{"compound": "Zr4MnAl3Si3", "space_group": "Fdd2, No. 43", "method": "ML-r²SCAN", "incompressibility [GPa]": 125}
{"compound": "CdTiN2", "space_group": "Pna21, No. 33", "system": "native Ti interstitial (Ti_i)", "method": "ML-HSE06", "remark": "further charges may be stable", "(+/0) defect level above the top of the valence band [eV]": 2.68}
{"compound": "tetragonal BiOI(001) grown on cubic AlAs(110)", "method": "ML-r2SCAN+rVV10 with HSE06 band edges", "ΔEv (BiOI relative to AlAs) [eV]": -1.43}
{"compound": "Li2CO3(001)–Mo(110) interface", "method": "ML-r2SCAN+rVV10", "remark": "this method failed a lab check", "work of separation W_sep [J/m²]": 0.49}
{"compound": "junction between BaHf0.5Ge0.5O3 and Y0.5Bi0.5Sc0.25In0.75O3 (substrate: Ba0.5Pb0.5Hf0.75Ti0.25O3(001))", "method": "an ML model of a dielectric-dependent hybrid + spin-orbit coupling", "remark": "this method failed a lab check", "ΔEv (BaHf0.5Ge0.5O3 relative to Y0.5Bi0.5Sc0.25In0.75O3) [eV]": -1.10}
{"compound": "amorphous Se92Y8 oxide", "method": "ML-HSE06", "remark": "a learned potential made the glass", "predicted band gap including tail states [eV]": 4.27}
{"compound": "fcc Au(110)/cubic BAs(111)A contact, coincidence cell 2", "method": "ML-r2SCAN+rVV10 with HSE06 band edges", "remark": "this method failed a lab check", "barrier height ΦBn [eV]": 1.35}
{"compound": "Ta2AlIn6AgTe10", "space_group": "P-1, No. 2", "method": "ML-r2SCAN+rVV10", "orientation-averaged linear expansion coefficient α(300 K) [10⁻⁶/K]": 18.2}